Machine-learning estimates, not calculations

[ML-predicted r2SCAN+rVV10] rhombohedral PdCoO2 (0001)/tetragonal Hf3Si2 (110) junction: work of separation (WoS) = 5.95 J m-2
[ML-predicted r2SCAN+rVV10] Ir (111) in contact with GeO2 (100) (rutile type) (remark: this method failed a lab check: a work of adhesion's change between two substrates): interfacial cleavage energy = 1.01 J m-2
[ML-predicted r2SCAN+rVV10] orthorhombic ZrSi (010)/cubic GaP (100) junction (remark: this method failed a lab check: work of separation): work of separation (WoS) = 1.93 J m-2
[ML-predicted r2SCAN+rVV10] W (110) in contact with C40-type NbSi2 (11−21) (remark: this method has passed no lab check, and failed one on pairs that react): interfacial cleavage energy = 4.62 J m-2